Surrogate-model predictions

compound  functional  remark  work of separation [J/m2]
tetragonal Sn (100)/tetragonal SrS2 (112)  surrogate r2SCAN+rVV10  this method failed a lab check: work of separation  0.63
Os(0001) on HfSi(210) (FeB structure)  surrogate r2SCAN+rVV10  this method has passed no lab check, and failed one on pairs that react  4.63
P-43m Cu3VS4(110) on Fm-3m HgF2(111)  surrogate r2SCAN+rVV10  -  0.84
hexagonal Os (10-10)/cubic CsAu (100)  surrogate r2SCAN+rVV10  this method failed a lab check: work of separation  1.56
cubic Ag (111)/cubic TiRe (100)  surrogate r2SCAN+rVV10  -  3.13
tetragonal TiH2 (112)/cubic CdSe (110)  surrogate r2SCAN+rVV10  this method failed a lab check: work of separation  1.17
cubic HoTl (111)/cubic YB12 (111)  surrogate r2SCAN+rVV10  -  3.7
cubic NdPt2 (110)/cubic SiC2N4 (110)  surrogate r2SCAN+rVV10  this method failed a lab check: work of separation  1.02
cubic AlP (110)/cubic RbAu (110)  surrogate r2SCAN+rVV10  -  0.87
cubic FeRh (100)/cubic AcH2 (110)  surrogate r2SCAN+rVV10  -  1.86
tetragonal MoO2 (101)/cubic Pd (111)  surrogate r2SCAN+rVV10  -  2.46
cubic LaPd3 (111)/hexagonal Ti2AlC (0001)  surrogate r2SCAN+rVV10  -  3.75
cubic ZrMo2 (111)/cubic CdTe (100)  surrogate r2SCAN+rVV10  this method failed a lab check: work of separation  2.39
Fm-3m CsF(110) on Fd-3m Gd2Sn2O7(110)  surrogate r2SCAN+rVV10  -  0.68
trigonal ZrTe2 (0001)/cubic LiTl (110)  surrogate r2SCAN+rVV10  -  0.76
orthorhombic CaAg (010)/orthorhombic Fe3C (010)  surrogate r2SCAN+rVV10  -  2.28